Compound  Theory  Remark  Mass density [g/cc]
amorphous Ge13Sb3Te84  ML-r²SCAN+rVV10  a learned potential made the glass  5.58
amorphous Si0.44P0.19Ti0.19W0.18O2.27  ML-r²SCAN+rVV10  a learned potential made the glass  3.20
amorphous Nb0.05Si0.13P0.82  ML-r2SCAN  a learned potential made the glass  3.18
amorphous Zr0.71Ni0.23Sr0.06  ML-r2SCAN  a learned potential made the glass  6.54
amorphous Ni77W15Ti8 oxide  ML-r²SCAN+rVV10  a learned potential made the glass  5.91
amorphous Ga0.06Si0.07Se0.87  ML-r²SCAN+rVV10  a learned potential made the glass  4.10
amorphous silicon yttrium aluminum oxynitride (Y/(Si+Y+Al) = 0.29, Al/(Si+Y+Al) = 0.22, N/(N+O) = 0.3)  ML-r²SCAN+rVV10  a learned potential made the glass  3.63
amorphous silicon strontium oxynitride (Sr/(Si+Sr) = 0.09, N/(N+O) = 0.35)  ML-r²SCAN+rVV10  a learned potential made the glass  2.78